The following values are all machine-learning estimates of the named functional's results, rather than calculations or measurements. Some random noise has been added.

Q: What is the ML-predicted r2SCAN solute segregation energy (energy with the dopant at its preferred interface site less that with it in the semiconductor) for a single fluorine interstitial at the buried interface of VSi2 (CrSi2 type)-covered SiGe(001) (remark: an idealized interface)? A: about -1.6 eV.
Within the ML-predicted HSE06 approximation, the complex binding energy (sum of the two neutral formation energies minus that of the neutral pair) for 1L WS2 with the arsenic-on-S substitution sitting right next to tellurium substituting for S takes the value about 0.6 eV.
When Pd(111) in contact with polar orthorhombic hafnia-structured HfO2(210) across an interface containing 1.4e15 atoms/cm² of titanium (remark: not checked against measurements) is treated with ML-predicted r2SCAN, the separation energy per unit area (after relaxation, impurity kept on the side that minimizes the energy) is 2.7 J m-2.
For the Si–Hf complex (Si_O–Hf_i) in bixbyite In2O3, ML-predicted HSE06 gives the binding energy (positive if they attract) (between neutral defects) as 1.3 eV.
If you need the binding energy (positive if they attract) (between neutral defects) for a Ti–Hf defect pair (Ti_{i}–Hf_{Ge}) in germanium, ML-predicted HSE06 gives 1.4 eV.
Here the binding energy (positive if they attract) (between neutral defects) for the Ru_Si-Y_Si associate in Si-I is given by ML-predicted HSE06 as 2.2 eV.
System: an overlayer of Ag(001) on SnO2(110) with oxygen at 12.8 atoms per nm² at the buried interface (remark: not checked against measurements); functional: ML-predicted r2SCAN; relaxed separation work (lower of the values for leaving the impurity on the film or on the substrate): 0.94 J m-2.
For germanium on the Si sublattice in the interfacial region of Pt3Pb/Si(001) (remark: an idealized interface), we find the ML-predicted r2SCAN interface segregation energy (referenced to the dopant inside the semiconductor, negative if the best interface site attracts it) to be 0.0 eV.
Estimated binding energy for neutral defects (positive means attraction) for F on O's site next to interstitial O in hexagonal La2O3 (P-3m1) (ML-predicted HSE06): about 2.94 eV.
The ML-predicted r²SCAN+rVV10 result for the film-substrate work of separation (including relaxation, with the impurity remaining on the surface where it is more stable) of the Sn(100)-on-ZrSiO4(101) interface carrying 9.6 atoms of boron per square nanometre (remark: this method failed a lab check: a work of adhesion's change between two substrates) is 0.9 J m-2.
When a calcium–zinc defect pair (Ca_Sr–Znᵢ) in antiferrodistortive strontium titanium trioxide is treated with ML-predicted HSE06, the E_bind (positive means attraction) for neutral pair from neutral constituents is about 1.1 eV.
The short answer is that the ML-predicted r2SCAN dopant segregation energy (positive if the dopant prefers the semiconductor interior to every interface site) for an interstitial hafnium atom at the boundary between Si(111) and a film of PdGe (remark: an idealized interface) is -2.2 eV.
The ML-predicted r2SCAN value of the interface segregation energy (referenced to the dopant inside the semiconductor, negative if the best interface site attracts it) for phosphorus on the Si sublattice at the interface of Na on Si(110) (remark: an idealized interface) is -1.68 eV.
ML-predicted r2SCAN segregation energy (dopant energy at the best interface site minus that inside the semiconductor) for ZrC on Si(110) with one sulfur atom in place of a host Si atom at the interface (remark: an idealized interface): -2.7 eV.
The ML-predicted r²SCAN+rVV10 result for the film-substrate work of separation (including relaxation, with the impurity remaining on the surface where it is more stable) of TiAl(101) on AlF3(01-12) with 3.5 atoms of fluorine per square nanometre where the two meet (remark: this method failed a lab check: a work of adhesion's change between two substrates) is 0.65 J m-2.
The relaxed interfacial work of separation obtained with ML-predicted r2SCAN for a film of TiN(001) on polar orthorhombic hafnia-structured ZrO2(100) with sulfur impurities at 9.3e14 cm⁻² at the interface (remark: not checked against measurements) is 0.1 J m-2.
The entry for CuAl2 on Si(001) with an interstitial titanium atom at the interface (remark: an idealized interface) records the ML-predicted r2SCAN segregation energy (final minus initial energy as the dopant leaves the semiconductor interior for the best interface site) as -1.5 eV.
